Surrogate-model predictions

We ran ML-r2SCAN+rVV10 on a CsCl-type NdCd(111)/tetragonal Hf2Si(001) junction and found that its work of separation is 2.71 J/m².

When CoAl(110) on In2O3(0001) (corundum structure) is calculated with ML-r2SCAN+rVV10 (remark: this method failed a lab check: a work of adhesion's change between two substrates), the work of separation is 1.76 J/m².

We ran ML-r2SCAN+rVV10 on P-421m BaS3(001) on F-43m BAs(100) and found that its work of separation is 1.16 J/m².

When Pm-3m YMg(111) on Im-3m Mo(100) is calculated with ML-r2SCAN+rVV10, the work of separation is 3.17 J/m².

When a hcp Er(0001)/hexagonal GaN(0001)A junction is calculated with ML-r2SCAN+rVV10 (remark: this method failed a lab check: work of separation), the work of separation is 4.12 J/m².

When a tetragonal RbAgO(101)/hexagonal ZnO(11-20) junction is calculated with ML-r2SCAN+rVV10, the work of separation is 0.81 J/m².

When Ti(0001) on Nb2O5(110) (B-type pentoxide structure) is calculated with ML-r2SCAN+rVV10 (remark: this method failed a lab check: a work of adhesion's change between two substrates), the work of separation is 3.85 J/m².

When a CsCl-type LiTl(110)/anti-ThCr2Si2-type Gd2BiO2(001) junction is calculated with ML-r2SCAN+rVV10, the work of separation is 1.37 J/m².

When a rhombohedral CaCO3(10-14)/cubic ZnS(110) junction is calculated with ML-r2SCAN+rVV10, the work of separation is 0.43 J/m².

When an orthorhombic YGe(010)/hexagonal Cd(10-10) junction is calculated with ML-r2SCAN+rVV10, the work of separation is 1.57 J/m².

When a pyrite CoS2(100)/hexagonal MoN(10-10) junction is calculated with ML-r2SCAN+rVV10, the work of separation is 2.06 J/m².

When a L12 ThRh3(111)/trigonal Ti6O(0001) junction is calculated with ML-r2SCAN+rVV10, the work of separation is 5.08 J/m².

When a rhombohedral RbHoSe2(11-20)/hexagonal CdSe(10-10) junction is calculated with ML-r2SCAN+rVV10, the work of separation is 0.58 J/m².

We ran ML-r2SCAN+rVV10 on a cubic Nb3Sn(100)/hexagonal Zn(0001) junction and found that its work of separation is 2.77 J/m².

We ran ML-r2SCAN+rVV10 on an orthorhombic Li2PdO2(001)/orthorhombic Ca2Ge(100) junction and found that its work of separation is 1.17 J/m².

We ran ML-r2SCAN+rVV10 on a cubic MgS(100)/cubic Cs2TeBr6(100) junction and found that its work of separation is 0.15 J/m².